Estimates, from a fitted model

For each compound: ML-estimated total thermal conductivity [W/(m K)]; ML-estimated volume per atom [Å³]; ML-estimated energy of formation [eV per atom]; ML-estimated bulk modulus [GPa]; ML-estimated polycrystalline Young's modulus [GPa]
SnCl4 (I4/mmm) is 1.25, 31.7, -1.1, 8, 12.5
Dy2SiSn2O9 is 2.44, 12.29, -3.0, 170, 194
C2Rh is 32.4, 9.91, 0.32, 240, 251
RbBiTe2 is 0.68, 38.0, -0.61, 28, 38.9
CuBiSBr2 (Cmcm) is 0.72, 24.6, -0.55, 34, 39.3
AlY3O6 is 4.77, 13.15, -3.8, 160, 191
Ba2MgAs2 is 1.05, 31.7, -1.2, 37, 52
Bi2Sn3O9 is 3.35, 13.32, -1.7, 130, 173
CsNa5Sc4Te6S3 is 1.09, 28.1, -1.5, 33, 47.5
Ti3VS6 is 2.39, 17.01, -1.5, 90, 124
Cs2V15Pd3S14 is 2.07, 17.98, -1.1, 58, 85
NbNiSb is 7.7, 17.70, -0.36, 140, 157
Cd1.007Te0.8505Sb0.049S0.0945 is 1.55, 32.5, -0.50, 43, 38.9
Ba4GeBr4 is 0.70, 39.6, -2.0, 25, 33.5
Sr3In2P4 is 2.12, 26.7, -1.0, 51, 74
Sc0.52Yb1.48Si2O7 is 3.87, 12.26, -3.5, 160, 195
MgGeAs2 is 8.4, 24.3, -0.34, 63, 71
SmAs2H13 is 2.64, 11.74, -0.02, 14, 23.9
ErAgS2 is 1.10, 22.2, -1.5, 65, 65
Li2O6STe is 1.35, 12.33, -1.8, 38, 59
Sm0.7Y0.3S is 22.3, 22.1, -2.3, 76, 105
Sr3InAs3 is 1.21, 29.2, -1.1, 43, 63
MnPS0.54Se2.46 is 6.0, 23.1, -0.54, 33, 43.8
Sc4SnS3 is 18.6, 19.29, -1.8, 90, 136